* Co2Al9(101) [P21/c] on a HfS2(0001) [P-3m1] substrate: ML-r²SCAN+rVV10 with HSE06 band edges (remark: this method failed a lab check) electron barrier 0.3 eV
* Cmcm CaTi2O4(001) on I-42d AgGaSe2(101): ML-r²SCAN+rVV10 with HSE06 band edges (remark: this method failed a lab check) electron barrier 0.1 eV
* YSi(111) [Cmcm] on a LiF(100) [Fm-3m] substrate: ML-r²SCAN+rVV10 with HSE06 band edges (remark: this method failed a lab check) electron barrier 4.7 eV
* Fe4N(110) [Pm-3m] on a Rh2O3(100) [Pbcn] substrate: ML-r²SCAN+rVV10 with HSE06 band edges (remark: this method failed a lab check) electron barrier 1.1 eV
* Cu(100) [Fm-3m] on an AlAs(110) [F-43m] substrate: ML-r²SCAN+rVV10 with HSE06 band edges (remark: this method failed a lab check) electron barrier 0.9 eV
* I4/mmm Pt2Si(112) on Pnma SrHfO3(001): ML-r²SCAN+rVV10 with HSE06 band edges (remark: this method failed a lab check) electron barrier 2.3 eV
* Pd3Sn(100) [Pm-3m] on a NiO(100) [Fm-3m] substrate: ML-r²SCAN+rVV10 with HSE06 band edges (remark: this method failed a lab check) electron barrier 2.7 eV
* MoO2(100) [P42/mnm] on a RuSi(110) [P213] substrate: ML-r²SCAN+rVV10 with HSE06 band edges (remark: this method failed a lab check) electron barrier 0.4 eV
* Ti(10-10) [P63/mmc] on a SrZnF4(001) [I41/a] substrate: ML-r²SCAN+rVV10 with HSE06 band edges (remark: this method failed a lab check) electron barrier 1.2 eV
* Fm-3m Au(100) on Pm-3m CsPbF3(110): ML-r²SCAN+rVV10 with HSE06 band edges (remark: this method failed a lab check) electron barrier 2.0 eV
* VRh3(110) [Pm-3m] on a CaIn2P2(0001) [P63/mmc] substrate: ML-r²SCAN+rVV10 with HSE06 band edges (remark: this method failed a lab check) electron barrier 1.1 eV
* P-3m1 Sc2C(01-11) on Pnma BiCuS2(100), fit 3: ML-r²SCAN+rVV10 with HSE06 band edges (remark: this method failed a lab check) electron barrier 0.2 eV
* TiSi2(021) [Cmcm] on an AlN(11-20) [P63mc] substrate: ML-r²SCAN+rVV10 with HSE06 band edges (remark: this method failed a lab check) electron barrier 2.4 eV
* ZrH2(101) [I4/mmm] on a La2O3(0001) [P-3m1] substrate: ML-r²SCAN+rVV10 with HSE06 band edges (remark: this method failed a lab check) electron barrier 1.4 eV
* MoN(10-10) [P63mc] on a Sr3GeO(010) [Pnma] substrate: ML-r²SCAN+rVV10 with HSE06 band edges (remark: this method failed a lab check) electron barrier 0.9 eV
* Zr3Ge(110) [P42/n] on an AlInAs2(001) [P-4m2] [zincblende (100)] substrate: ML-r²SCAN+rVV10 with HSE06 band edges (remark: this method failed a lab check) electron barrier 0.6 eV
* Ni3Se2(10-11) [R32] on a ZrO2(001) [P42/nmc] substrate: ML-r²SCAN+rVV10 with HSE06 band edges (remark: this method failed a lab check) electron barrier 1.4 eV
* YSi2(10-11) [P6/mmm] on a CdTe(110) [F-43m] substrate: ML-r²SCAN+rVV10 with HSE06 band edges (remark: this method failed a lab check) electron barrier 0.3 eV
* Ir2P(100) [Fm-3m] on a ThOSe(001) [P4/nmm] substrate: ML-r²SCAN+rVV10 with HSE06 band edges (remark: this method failed a lab check) electron barrier -0.1 eV
* I4/mmm In(001) on Fm-3m SrS(100): ML-r²SCAN+rVV10 with HSE06 band edges (remark: this method failed a lab check) electron barrier 1.1 eV
* Fe(110) [Im-3m] on a Ca3SnO(100) [Pm-3m] substrate: ML-r²SCAN+rVV10 with HSE06 band edges (remark: this method failed a lab check) electron barrier 0.8 eV
* W(111) [Im-3m] on a MgIn2C2(0001) [P-3m1] substrate: ML-r²SCAN+rVV10 with HSE06 band edges (remark: this method failed a lab check) electron barrier -0.1 eV
* Os(10-11) [P63/mmc] on a 4H SiC(11-20) substrate: ML-r²SCAN+rVV10 with HSE06 band edges (remark: this method failed a lab check) electron barrier 1.7 eV
* CoPt(001) [P4/mmm] on a Cu2HgGeS4(001) [I-42m] substrate: ML-r²SCAN+rVV10 with HSE06 band edges (remark: this method failed a lab check) electron barrier 0.4 eV
* Cmcm Pd3S(001) on Fddd Sc2Se3(001): ML-r²SCAN+rVV10 with HSE06 band edges (remark: this method failed a lab check) electron barrier 0.5 eV
* CoSi(100) [P213] on a BaTe(100) [Fm-3m] substrate: ML-r²SCAN+rVV10 with HSE06 band edges (remark: this method failed a lab check) electron barrier 0.7 eV
* P42/mnm MoO2(100) on Fd-3m C(110): ML-r²SCAN+rVV10 with HSE06 band edges (remark: this method failed a lab check) electron barrier 4.0 eV
* PrHg(100) [Pm-3m] on a NiCl2(0001) [R-3m] substrate: ML-r²SCAN+rVV10 with HSE06 band edges (remark: this method failed a lab check; 4f levels left out) electron barrier 1.2 eV
* SrTl(111) [Pm-3m] on a Mg2Ge(111) [Fm-3m] substrate: ML-r²SCAN+rVV10 with HSE06 band edges (remark: this method failed a lab check) electron barrier 0.1 eV
* La(111) [Fm-3m] on a Ga2O3(100) [C2/m] substrate: ML-r²SCAN+rVV10 with HSE06 band edges (remark: this method failed a lab check) electron barrier 0.0 eV
* MgB2(10-10) [P6/mmm] on a ZrO2(11-1) [P21/c] substrate: ML-r²SCAN+rVV10 with HSE06 band edges (remark: this method failed a lab check) electron barrier 1.1 eV
* Cu(111) [Fm-3m] on a Cs2S3(110) [Cmc21] substrate: ML-r²SCAN+rVV10 with HSE06 band edges (remark: this method failed a lab check) electron barrier 1.5 eV